Machine-learning estimates, not calculations

Calculations on a rhombohedral Y2C(0001)/monoclinic Pt5Se4(001) stack with ML-r2SCAN+rVV10 yield an interfacial work of separation of 2.92 J/m². With ML-r2SCAN+rVV10, we obtain for a trigonal MgI2(0001)/orthorhombic Rb2PtS2(001) stack an interfacial work of separation of 0.25 J/m². With ML-r2SCAN+rVV10, we obtain for Pd(001) on TiB(210) (FeB structure) (remark: this method has passed no lab check, and failed one on pairs that react) an interfacial work of separation of 4.49 J/m². With ML-r2SCAN+rVV10, we obtain for a cubic LaMg2(110)/hexagonal Ru(10-10) stack an interfacial work of separation of 3.81 J/m². With ML-r2SCAN+rVV10, we obtain for C2/m Al2O3(100) on Fm-3m ThO2(110) an interfacial work of separation of 1.2 J/m². With ML-r2SCAN+rVV10, we obtain for an orthorhombic InI(010)/tetragonal RbAlF4(100) stack an interfacial work of separation of 0.24 J/m². With ML-r2SCAN+rVV10, we obtain for P63/mcm Zr5Al3C(10-10) on P-3m1 PtSe2(0001) an interfacial work of separation of 1.54 J/m². With ML-r2SCAN+rVV10, we obtain for Pmmn Cu3Al(001) on P63/mmc Re(10-11) an interfacial work of separation of 4.3 J/m². With ML-r2SCAN+rVV10, we obtain for a cubic TiIr3(100)/cubic HfW2(100) stack an interfacial work of separation of 6.3 J/m². With ML-r2SCAN+rVV10, we obtain for an α-Al(111)/rhombohedral MgAl2Se4(0001) stack (remark: this method failed a lab check: work of separation) an interfacial work of separation of 0.26 J/m². Calculations on a tetragonal Na2HgO2(110)/cubic KMgF3(110) stack with ML-r2SCAN+rVV10 yield an interfacial work of separation of 0.54 J/m². With ML-r2SCAN+rVV10, we obtain for Pm-3m ScRh3(110) on F-43m GaAs(110) (remark: this method failed a lab check: work of separation) an interfacial work of separation of 3.09 J/m². With ML-r2SCAN+rVV10, we obtain for R-3m PdCoO2(0001) on I-42d AgAlTe2(110) (remark: this method failed a lab check: work of separation) an interfacial work of separation of 2.54 J/m². Calculations on R-3c Ga2O3(01-12) on F-43m BeS(110) with ML-r2SCAN+rVV10 yield an interfacial work of separation of 1.6 J/m². With ML-r2SCAN+rVV10, we obtain for a tetragonal TmOI(001)/cubic LaAlO3(110) stack an interfacial work of separation of 0.33 J/m². Calculations on a rhombohedral KPrS2(0001)/cubic InP(111)B stack with ML-r2SCAN+rVV10 yield an interfacial work of separation of 0.54 J/m².